## chromium(II) selenide in Fm-3m
ML-r²SCAN results
plasma frequency ωp: 4.29 eV

## SrAg6Ge2 in P4/mmm
ML-r²SCAN results
plasma frequency ωp: 5.32 eV